These calculated values have been blurred a little, so none is exact

approximate r2SCAN gives B_i in Co in P63/mmc (hcp) a long-range migration barrier (within the (0 0 1) plane) of 0.74 eV.
approximate r2SCAN gives Mg(i)(+2) in InGaAs2 (ordered zinc-blende) a migration barrier (within the (0 0 1) plane) of 0.8 eV.
approximate HSE06 predicts that Sc_Zr with a neighbouring V_Zr [-5] in ZrO2 in P21/c (monoclinic) (remark: The guest and the vacancy have formal charges of one sign, so they may repel, and be kept together only by the definition) has a long-range migration barrier (along [0 0 1]) of 2.04 eV.
approximate HSE06 gives Ta interstitial in the +5 charge state in GeO2 in P3121 (α-quartz) (remark: r2SCAN's barrier changed by +0.38 eV from the smaller supercell to the larger, so it may not be converged in the cell's size) a migration enthalpy (in all three dimensions) of 1.81 eV.
approximate r2SCAN predicts that H interstitial in the -1 charge state in ZnTe (zinc-blende) has a hopping barrier for long-range diffusion (in all three dimensions) of 1.32 eV.
approximate r2SCAN gives interstitial Mn atoms in the +3 charge state in La2O3 in P-3m1 (hexagonal, unpaired electrons: 4) (remark: The lowest form's or the saddle's largest moves, in the smaller cell and then in HSE06, add up to over 0.8 Å, so HSE06's value is less sure) a diffusion barrier (within the (0 0 1) plane) of 0.93 eV.
approximate r2SCAN gives vacancy-mediated Hf diffusion in GaN in P63mc (wurtzite, on Ga's site, paired with a vacancy of Ga, charge -2) a migration enthalpy (within the (0 0 1) plane) of 2.48 eV.
approximate r2SCAN predicts that B interstitial in Ti (hcp) has a migration barrier (within the (0 0 1) plane) of 1.19 eV.
approximate HSE06 gives the +1 state of Ru_i in Y3Al5O12 in Ia-3d (garnet, unpaired electrons: 1) a migration energy (along [1 1 1]) of 0.91 eV.
approximate r2SCAN predicts that Ga migration by the interstitial mechanism in InP in F-43m (zinc-blende, charge +3) has a diffusion barrier (in all three dimensions) of 1.77 eV.
approximate r2SCAN gives indium hopping via vacancies in TaN in P-6m2 (WC-type, on Ta's site, paired with a vacancy of Ta) a migration barrier (within the (0 0 1) plane) of 3.91 eV.
approximate r2SCAN predicts that Sn_B–V_B pair carrying total charge -2 in BN (zinc-blende) has a long-range migration barrier (in all three dimensions) of 4.1 eV.
approximate r2SCAN predicts that O on S moving with a neighbouring V_S in the 0 charge state in MoS2 in P63/mmc (bulk 2H) (remark: At the highest saddle the closed shell isn't the lowest electronic state; If the spin changes on the way, to 2 unpaired electrons, the barrier in r2SCAN could be as low as 2.74 eV; If the spin changes on the way, to 2 unpaired electrons, the barrier in HSE06 could be as low as 2.54 eV) has a diffusion barrier (within the (0 0 1) plane) of 2.98 eV.
approximate r2SCAN gives Ta on interstitial sites in charge state +2 in Ge in Fd-3m (diamond-cubic, unpaired electrons: 3) a hopping barrier for long-range diffusion (in all three dimensions) of 1.55 eV.
approximate r2SCAN gives Ru(W) diffusing via V(W) in W in Im-3m (bcc) a diffusion barrier (in all three dimensions) of 1.7 eV.
approximate r2SCAN predicts that Ga migration by the vacancy mechanism in Si in Fd-3m (diamond-cubic, on Si's site, paired with a vacancy of Si, charge 0, unpaired electrons: 1) has a kinetic barrier to long-range diffusion (in all three dimensions) of 1.37 eV.
approximate r2SCAN gives mobile interstitial N [+1] in ZnS (zinc-blende, unpaired electrons: 2) (remark: If the spin changes on the way, to 0 unpaired electrons, the barrier in r2SCAN could be as low as 1.32 eV; If the spin changes on the way, to 0 unpaired electrons, the barrier in HSE06 could be as low as 1.35 eV; In r2SCAN, in the smaller cell, this record's own spin lies at only 1.59 eV at the highest saddle of the path with 0 unpaired electrons) a long-range migration barrier (in all three dimensions) of 1.56 eV.
approximate r2SCAN gives La interstitial with charge +3 in Si2N2O (orthorhombic) a diffusion barrier (along [0 0 1]) of 2 eV.
approximate r2SCAN predicts that the N_O–V_O complex in charge state +1 in ZrSiO4 (zircon-type) (remark: In r2SCAN a form with the empty site further from the guest, or the host further rearranged, lies up to 0.5 eV below the lowest compact form; The r2SCAN search in 96 sites also met a path whose top is at only about 1.8 eV) has a migration enthalpy (along [1 0 0]) of 2.12 eV.
approximate r2SCAN predicts that the 0 state of interstitial He in Al2O3 in R-3c (corundum) has a diffusion barrier (in all three dimensions) of 2.31 eV.